Surrogate-model predictions for materials that may not exist.

* Fr₃Cs₆H₃I₂Br₄ (P-3m1): ML-r2SCAN+rVV10 hole effective mass m_h* 9.5 m_0
* Ca₁₃Se₉I₄Cl₆ (P4mm): ML-r2SCAN+rVV10 hole effective mass m_h* 1.09 m_0
* CsMgTiCoCuF₁₂ (Imma): ML-r2SCAN+U hole effective mass m_h* 18.0 m_0
* Ba₆Sr₄Yb₅Fe₅O₂₅ (P2₁/c): ML-r2SCAN+U hole effective mass m_h* 8.8 m_0